Surrogate-model predictions

[ML-r2SCAN with HSE06 band edges] Ti3AlC2/Si(001) stack, with Li segregation (remark: this method failed a lab check): electron barrier height = 0.29 eV
[ML-r2SCAN+rVV10] amorphous Sn31Ag27Zn27Al15 oxide (remark: a learned potential made the glass): Young's modulus = 98 GPa